Machine-learning estimates for real and hypothetical materials (not calculations):

According to ML-r²SCAN+U, Cs2MoO4F (space group P1, No. 1) has a T_CW of -2 K.

According to ML-HSE, BaBi2O4 (space group I41, No. 80) has a predicted band-gap energy (incl. SOC) of 3.4 eV.

According to ML-r²SCAN, Sr2AgGa3Al4 (space group P-4m2, No. 115) has an interband contribution to ε_2 at 0.75 eV of 29.

At the ML-r²SCAN level, NbV2Al (space group P4/mmm, No. 123) shows a √⟨v_F²⟩ of 3.7 ×10⁵ m/s.

According to ML-r²SCAN, Sc3PSe2 (space group C2/m) has an interband contribution to ε_2 at 1.5 eV of 4.8.

According to ML-r²SCAN, Ce8Cd2InHg (space group P4/mmm, No. 123) has a Fermi-level density of states of 1.4 per eV per atom.

According to ML-r²SCAN+rVV10 and r²SCAN, BaTiAg2Ge3S10 (space group I222) has a 12 component of the elastic stiffness tensor in Voigt notation of 25 GPa.

At the ML-r²SCAN+rVV10 level, Li2ZrTe3 (space group P21/c, No. 14) shows an incompressibility K of 32 GPa.

According to ML-r²SCAN+rVV10, Fr2La2Sc6Hg5Se18 (space group P21, No. 4) has a V/N of 28 Å³ per atom.

At the ML-r²SCAN level, Pd7InGe2 (space group I4/mmm) shows a Pugh ratio (K/G) of 3.2.

At the ML-r²SCAN+U shifted to the HSE06 gap level, layered perovskite K2MgF4 shows a double refraction for 589 nm light of 0.0020.

According to ML-r²SCAN, La6Rh5 (space group C2/m) has an Im(ε) at 633 nm of 21.